* MnInPdAl in F-43m: ML-r²SCAN imaginary part of the dielectric constant due to interband transitions at 1 eV 11.5
* CoFe3Np2 in P63/mmc: ML-r²SCAN imaginary part of the dielectric constant due to interband transitions at 1 eV 51.3
* NiPd2Y3 in P4/mmm: ML-r²SCAN imaginary part of the dielectric constant due to interband transitions at 1 eV 11.1
* Ir16Ni24TaTi7 in P-3m1: ML-r²SCAN imaginary part of the dielectric constant due to interband transitions at 1 eV 52.3
* BaRhSn5 in P4/mmm: ML-r²SCAN imaginary part of the dielectric constant due to interband transitions at 1 eV 52.2
* Al3RhZr3 in Cmcm: ML-r²SCAN imaginary part of the dielectric constant due to interband transitions at 1 eV 32.7
* Ca2Pd5Te2 in C2/m: ML-r²SCAN imaginary part of the dielectric constant due to interband transitions at 1 eV 19.8
* SrCa2CuIr8Pd3Pt3 in P4/nmm: ML-r²SCAN imaginary part of the dielectric constant due to interband transitions at 1 eV 50.8
* Al3CaPt2 in P6/mmm: ML-r²SCAN imaginary part of the dielectric constant due to interband transitions at 1 eV 43.2
* LiMgPdSb in F-43m: ML-r²SCAN imaginary part of the dielectric constant due to interband transitions at 1 eV 10.2
* Cu2Ga3Sr2 in C2/m: ML-r²SCAN imaginary part of the dielectric constant due to interband transitions at 1 eV 29.1
* CuFPSr in P31m: ML-r²SCAN imaginary part of the dielectric constant due to interband transitions at 1 eV 1.79
* Rh3Si3Y3Zn5Zr6 in R-3m: ML-r²SCAN imaginary part of the dielectric constant due to interband transitions at 1 eV 35.0
* Pt7Y in Pmm2: ML-r²SCAN imaginary part of the dielectric constant due to interband transitions at 1 eV 51.7
* AuPd3Rh4 in P4/mmm: ML-r²SCAN imaginary part of the dielectric constant due to interband transitions at 1 eV 61
* SSb6Te5 in C2/m: ML-r²SCAN imaginary part of the dielectric constant due to interband transitions at 1 eV 49.0
* In3PPt12 in P-1: ML-r²SCAN imaginary part of the dielectric constant due to interband transitions at 1 eV 39.8
* Ta3TcCu2 in P4/mmm: ML-r²SCAN imaginary part of the dielectric constant due to interband transitions at 1 eV 35.6
* Be2Ca7Sn28Ta in Amm2: ML-r²SCAN imaginary part of the dielectric constant due to interband transitions at 1 eV 67
* Fe2CoSi3N6 in I-42d: ML-r²SCAN imaginary part of the dielectric constant due to interband transitions at 1 eV 3.23
* BaGeSi in Imma: ML-r²SCAN imaginary part of the dielectric constant due to interband transitions at 1 eV 22.1
* Mg7Tl3N2 in Cmmm: ML-r2SCAN+rVV10 imaginary part of the dielectric constant due to interband transitions at 1 eV 19.1
* AgCu6Ga6 in Immm: ML-r²SCAN imaginary part of the dielectric constant due to interband transitions at 1 eV 65
* Al2GaPd4 in R-3m: ML-r²SCAN imaginary part of the dielectric constant due to interband transitions at 1 eV 20.8
* SSb3 in Cmmm: ML-r2SCAN+rVV10 imaginary part of the dielectric constant due to interband transitions at 1 eV 48.4
* CdMnPd2 in R3m: ML-r²SCAN imaginary part of the dielectric constant due to interband transitions at 1 eV 29.4
* Pd2Pt5Si in Amm2: ML-r²SCAN imaginary part of the dielectric constant due to interband transitions at 1 eV 56
* Cr2Pd2Pt in C2/m: ML-r²SCAN imaginary part of the dielectric constant due to interband transitions at 1 eV 47.9
* SrY5S6 in C2/m: ML-r2SCAN+rVV10 imaginary part of the dielectric constant due to interband transitions at 1 eV 4.17
* FeGaIn4 in Cmcm: ML-r²SCAN imaginary part of the dielectric constant due to interband transitions at 1 eV 62
* Zr5Ga4 in P63/mcm: ML-r²SCAN imaginary part of the dielectric constant due to interband transitions at 1 eV 31.7
* Cr2Pd6Pt in C2/m: ML-r²SCAN imaginary part of the dielectric constant due to interband transitions at 1 eV 54.1